Compound  Space group  Functional  Predicted electronic band gap [eV]
Ba2SrGePdN3  P4/nmm  ML-DFT-r2SCAN  0.0
AgScTe2  P-421m  ML-r2SCAN+rVV10  0.6